However they are worded, all statements below give machine-learned estimates of the named method's results, not calculations or measurements. Some random noise has been added.

In ML-estimated HSE06, the binding energy (neutral pair from neutral constituents, energy released on pairing) associated with the S–Cr complex (SSb–CrGa) in GaSb is 1.08 eV.
The ML-estimated r²SCAN+rVV10 prediction for the impurity-modified work of separation of Ta(110) deposited over hydrogen at 4.3 atoms per nm² on TiB(101) (remark: this method has passed no lab check, and failed one on pairs that react) is 5.1 J/m².
The predicted binding energy (positive if they attract) (between neutral defects) for the V<sub>O</sub>–Sb<sub>O</sub> pair in quartz (silicon(IV) oxide) (P3<sub>2</sub>21), using ML-estimated HSE06, is 2.4 eV.
This section concerns one palladium atom in an interstitial position in the interfacial region of V<sub>3</sub>Ge/Si(110) (remark: an idealized interface), whose segregation energy in ML-estimated r²SCAN is -2.1 eV.
For the best-site segregation energy for one nitrogen atom in an interstitial position at the Hf<sub>5</sub>Si<sub>3</sub>/Ge(110) interface (remark: an idealized interface), the ML-estimated r²SCAN value is -3.01 eV.
We report the ML-estimated HSE06 pair binding energy (positive = bound) for neutral defects for the Bi-B pair (Bi_{O}–B_{Ti}) in rutile TiO2 (P4_2/mnm, #136) as 3.8 eV.
The association energy (neutral defects, energy released on pairing) obtained with ML-estimated HSE06 for the Sc_i-Au_i complex in zinc-blende Si0.5Ge0.5 (alloy with ordered site occupancy) is about 1.7 eV.
